Estimates, from a fitted model

Summary
Si<sub>0.02</sub>As<sub>0.98</sub>
ML-estimated volume modulus: 23 GPa

Summary
Ba<sub>2</sub>Ga<sub>8</sub>Ge<sub>3</sub>Ni<sub>6</sub>O<sub>26</sub>
ML-estimated volume modulus: 160 GPa

Summary
Tl<sub>0.96</sub>Ni<sub>0.04</sub> (P6<sub>3</sub>/mmc, no. 194)
ML-estimated volume modulus: 31 GPa

Summary
LiFeTi3O8
ML-estimated volume modulus: 150 GPa

Summary
Co2.96Cr0.04O1.1
ML-estimated volume modulus: 180 GPa

Summary
AsFeIr
ML-estimated volume modulus: 160 GPa

Summary
Ho<sub>2</sub>O<sub>5</sub>Zn<sub>2</sub>
ML-estimated volume modulus: 140 GPa